Estimates for ideal, clean interfaces

Fm-3m NbN(100) on P6/mmm HfB2(10-11) by estimated r2SCAN+rVV10 -> W$_{sep}$ 3 J/m^2
tetragonal MnPd (001)/cubic BaZrO$_{3}$ (110) by estimated r2SCAN+rVV10 (remark: this method failed a lab check: work of separation) -> W$_{sep}$ 1.6 J/m^2
P6/mmm NbB2(10-11) on Fd-3m YIr2(111) by estimated r2SCAN+rVV10 -> W$_{sep}$ 3.3 J/m^2
Mo(110) on BeO(11−20) (wurtzite structure) by estimated r2SCAN+rVV10 (remark: this method failed a lab check: a work of adhesion's change between two substrates) -> W$_{sep}$ 1.3 J/m^2
tetragonal RuIn$_{3}$ (101)/monoclinic HfO$_{2}$ (10-1) by estimated r2SCAN+rVV10 -> W$_{sep}$ 1.1 J/m^2
cubic TiC (100)/β-FeSi$_{2}$ (110) by estimated r2SCAN+rVV10 (remark: this method failed a lab check: work of separation) -> W$_{sep}$ 2.9 J/m^2
pyrochlore Bi$_{2}$Ru$_{2}$O$_{7}$ (100)/cubic Ni$_{3}$Ge (100) by estimated r2SCAN+rVV10 -> W$_{sep}$ 2.5 J/m^2
1T-PtTe$_{2}$ (0001)/cubic RbBr (110) by estimated r2SCAN+rVV10 (remark: this method failed a lab check: work of separation) -> W$_{sep}$ 0.2 J/m^2